Crystal & Symmetry & Method & Result \\
\hline
Na8Ta14Sn3Se34 & R-3m & ML-r2SCAN & interband imaginary permittivity ε″ at 0.75 eV 5.3 \\
trigonal FrCuF$_{6}$ & P312 & ML-HSE06 & optical polarizability 12.7 Å³ per formula unit \\
tetragonal Ni$_{6}$CuSi & P4/mmm & ML-r2SCAN & magnitude of the spin polarisation P at the Fermi energy 54.3 % \\
monoclinic K$_{2}$Mg$_{3}$Cd$_{3}$Si$_{2}$Au$_{8}$ & C2/m & ML-r2SCAN & interband imaginary permittivity ε″ at 1.25 eV 29.1 \\
orthorhombic Co$_{2}$Ni$_{5}$Pt & Immm & ML-r2SCAN & Fermi-level DOS including spin-orbit effects 1.05 per eV per atom \\
cubic K$_{4}$CdNp$_{3}$O$_{12}$ & Im$\bar{3}$m & ML-HSE06 & estimated lowest direct bandgap 3.52 eV \\
CuPd (110) on TiO2-ended BaTiO$_{3}$ (001) & - & ML-r2SCAN+rVV10 & film–substrate separation 2.13 Å \\
orthorhombic MgI$_{2}$ & Pnma & ML-r2SCAN+rVV10 shifted to the HSE06 gap & ideal solar cell efficiency for a 0.5 μm thick absorber with direct absorption only 0.0 % \\